{"formula": "Bi1 F1 Ge1 N2", "sg": "#11", "xc": "ML-r²SCAN", "maximum phonon wavenumber [cm⁻¹]": 852}
{"formula": "Ga1 Mg2 O1 Sb1", "sg": "#11", "xc": "ML-r2SCAN+rVV10", "maximum phonon wavenumber [cm⁻¹]": 558}
{"formula": "Ag1 Ca1 S2 Te1 Y1", "sg": "#63", "xc": "ML-r²SCAN", "maximum phonon wavenumber [cm⁻¹]": 299}
{"formula": "Ge2 In2 La1", "sg": "#139", "xc": "ML-r²SCAN", "maximum phonon wavenumber [cm⁻¹]": 200}
{"formula": "K1 O8 Sc1 W2", "sg": "#15", "xc": "ML-r²SCAN", "maximum phonon wavenumber [cm⁻¹]": 963}
{"formula": "CaB2O4", "sg": "P21/c", "xc": "ML-r²SCAN", "maximum phonon wavenumber [cm⁻¹]": 1289}
{"formula": "BaLa2MnS5", "sg": "I4/mcm", "xc": "ML-r²SCAN", "maximum phonon wavenumber [cm⁻¹]": 396}
{"formula": "C1 Nb3 Ni3", "sg": "#8", "xc": "ML-r²SCAN", "maximum phonon wavenumber [cm⁻¹]": 677}
{"formula": "Fe2 Se1 Sn1", "sg": "#194", "xc": "ML-r²SCAN", "maximum phonon wavenumber [cm⁻¹]": 269}
{"formula": "CuC2Se2O6F6", "sg": "P-1", "xc": "ML-r2SCAN+rVV10", "maximum phonon wavenumber [cm⁻¹]": 1295}
{"formula": "Ba6 Br1 O15 P3 Ru1", "sg": "#4", "xc": "ML-r²SCAN", "maximum phonon wavenumber [cm⁻¹]": 1086}
{"formula": "Nb2O5", "sg": "Cmmm", "xc": "ML-r²SCAN", "maximum phonon wavenumber [cm⁻¹]": 1016}
{"formula": "La3MgInS7", "sg": "P63", "xc": "ML-r²SCAN", "maximum phonon wavenumber [cm⁻¹]": 379}
{"formula": "Sr2InGaO5", "sg": "Imma", "xc": "ML-r²SCAN", "maximum phonon wavenumber [cm⁻¹]": 787}
{"formula": "Ba6 Mn3 Ni2 O18 Pt1", "sg": "#194", "xc": "ML-r²SCAN", "maximum phonon wavenumber [cm⁻¹]": 767}
{"formula": "Ga1 In2 La1 O6", "sg": "#12", "xc": "ML-r²SCAN", "maximum phonon wavenumber [cm⁻¹]": 672}
{"formula": "Mg3CoAl8O16", "sg": "P-4m2", "xc": "ML-r2SCAN+U", "maximum phonon wavenumber [cm⁻¹]": 837}
{"formula": "Cl3 F1 In1 N1 Pb1 Sr2", "sg": "#166", "xc": "ML-r²SCAN", "maximum phonon wavenumber [cm⁻¹]": 525}
{"formula": "Au3 Fe2 Mn1", "sg": "#11", "xc": "ML-r²SCAN", "maximum phonon wavenumber [cm⁻¹]": 240}
{"formula": "Cs1 Se2 Sm1", "sg": "#166", "xc": "ML-r2SCAN+rVV10", "maximum phonon wavenumber [cm⁻¹]": 194}
{"formula": "Be1 Cd1 S1 Se1", "sg": "#160", "xc": "ML-r²SCAN", "maximum phonon wavenumber [cm⁻¹]": 561}
{"formula": "Co1 H2 O7 P2", "sg": "#15", "xc": "ML-r2SCAN+U", "maximum phonon wavenumber [cm⁻¹]": 3079}
{"formula": "Ge7 Mo1 Te16", "sg": "#5", "xc": "ML-r²SCAN", "maximum phonon wavenumber [cm⁻¹]": 256}
{"formula": "Sr2PO3N", "sg": "Pnma", "xc": "ML-r²SCAN", "maximum phonon wavenumber [cm⁻¹]": 1164}